The (110) surface of AgCd2AlO4 (I-42m) was studied in ML-r²SCAN+rVV10, where its IP equals 5.82 eV. The (112) surface of NaBaAlWS6 (P42/mmc) was studied in ML-r2SCAN, where its IP equals 5.83 eV. Within ML-r2SCAN, a (0001)-oriented Sr4Ce2BiNbO12 surface (R-3) is found to have an IP of 3.75 eV. a (110)-oriented RbAgO surface (I4/mmm) was studied in ML-r2SCAN, where its IP equals 3.35 eV. a (110)-oriented Zn2HgTe3 surface (Cmc21) was studied in ML-r2SCAN, where its IP equals 5.37 eV. a (101)-oriented Tl2ZrO3 surface (Pnma) was studied in ML-r²SCAN+rVV10, where its IP equals 4.82 eV. Within ML-r²SCAN+rVV10, the (101) surface of Cs2DyCl5 (Pnma) (remark: 4f levels left out) is found to have an IP of 6.56 eV. a (0001)-oriented CdRe2O8 surface (P-3m1) was studied in ML-r2SCAN, where its IP equals 9.15 eV. a (110)-oriented Er3LuS6 surface (Cmc21) was studied in ML-r2SCAN (remark: 4f levels left out), where its IP equals 5.92 eV. Within ML-r2SCAN, a (110)-oriented Ag3(SeO4)F surface (P-43m) is found to have an IP of 6.38 eV. a (010)-oriented SrNb2Mo6O18 surface (P-1) was studied in ML-r2SCAN, where its IP equals 4.58 eV. Within ML-r²SCAN+rVV10, the (10-10) surface of Na2Ba3O4 (P-3m1) is found to have an IP of 2.96 eV. Within ML-r²SCAN+rVV10, a (011)-oriented K4BaLi2P12Pb2O36 surface (P-1) is found to have an IP of 6.64 eV. Within ML-r²SCAN+rVV10, a (100)-oriented Mg3BSb2As surface (C2221) is found to have an IP of 4.76 eV. The (001) surface of Na2Ba2LaB3N6 (Fmmm) was studied in ML-r2SCAN, where its IP equals 2.12 eV. Within ML-r2SCAN, the (102) surface of Ga3AlN4 (I-42m) is found to have an IP of 5.88 eV. Within ML-r2SCAN, a (0001)-oriented MgGeTeO6 surface (P-31c) is found to have an IP of 7.17 eV. a (010)-oriented Ra2CaYTa2AsO8 surface (C222) was studied in ML-r2SCAN, where its IP equals 3.25 eV. The (101) surface of La2O3 (Pnma) was studied in ML-r²SCAN+rVV10, where its IP equals 4.97 eV. a (10-1)-oriented Sr3MnO5 surface (C2/c) was studied in ML-r²SCAN+U, where its IP equals 3.50 eV. a (100)-oriented NaF surface (Fm-3m) was studied in ML-r2SCAN, where its IP equals 7.22 eV. Within ML-r²SCAN+rVV10, a (100)-oriented PbSn2PoTe2 surface (Pnma) is found to have an IP of 4.35 eV. Within ML-r2SCAN, a (10-12)-oriented Sr8PtHf7O24 surface (P-3m1) is found to have an IP of 4.36 eV. a (100)-oriented ZnGa2SiN4 surface (Pmn21) was studied in ML-r2SCAN, where its IP equals 5.74 eV. Within ML-r2SCAN, the (010) surface of Ba2MgMoO6 (P21/c) is found to have an IP of 5.68 eV. Within ML-r2SCAN, the (001) surface of GeSi3O4 (P-4m2) is found to have an IP of 5.60 eV. a (110)-oriented ordered MgGe0.5Si0.5P2 surface (I-42m) was studied in ML-r²SCAN+rVV10, where its IP equals 5.49 eV. Within ML-r²SCAN+U, a (01-12)-oriented MgZn4O8 surface (R-3m) is found to have an IP of 5.83 eV. a (201)-oriented NdAgCl4 surface (P4/nbm) was studied in ML-r²SCAN+rVV10 (remark: 4f levels left out), where its IP equals 6.95 eV. a (021)-oriented NaMn2NiAs4O14 surface (P-1) was studied in ML-r²SCAN+U, where its IP equals 6.47 eV. Within ML-r2SCAN, a (10-12)-oriented SrCa2O3 surface (P-3m1) is found to have an IP of 4.02 eV. Within ML-r2SCAN, the (100) surface of Ca2Si (Pnma) is found to have an IP of 2.36 eV.